GaBO3 (gallium orthoborate) [R-3c] by ML-r²SCAN, quasi-harmonic to first order → r²SCAN orientation-averaged coefficient of linear thermal expansion at 300 K 6.1 ppm/K
Si3MoGe2 [P-3m1] by ML-r²SCAN, quasi-harmonic to first order → r²SCAN orientation-averaged coefficient of linear thermal expansion at 300 K 6.8 ppm/K
Au2Zr3 [C2/m] by ML-r²SCAN, quasi-harmonic to first order → r²SCAN orientation-averaged coefficient of linear thermal expansion at 300 K 9.5 ppm/K
intermetallic Al4ZnGa4Ag5 [I-4] by ML-r²SCAN, quasi-harmonic to first order → r²SCAN orientation-averaged coefficient of linear thermal expansion at 300 K 17.2 ppm/K
intermetallic Ti8PdCu3 [P4/mmm] by ML-r²SCAN, quasi-harmonic to first order → r²SCAN orientation-averaged coefficient of linear thermal expansion at 300 K 9.4 ppm/K
titanium nickel arsenide (TiNiAs2) [Pnma] by ML-r²SCAN, quasi-harmonic to first order → r²SCAN orientation-averaged coefficient of linear thermal expansion at 300 K 12.3 ppm/K
NdBi6SbPtO15 [P2/c] by ML-r²SCAN, quasi-harmonic to first order → r²SCAN orientation-averaged coefficient of linear thermal expansion at 300 K 8.0 ppm/K
niobium iridium boride (NbIr2B2) [C2/m] by ML-r2SCAN meta-GGA → direction-averaged coefficient of linear thermal expansion (CLTE) at 300 K 6.3 ppm/K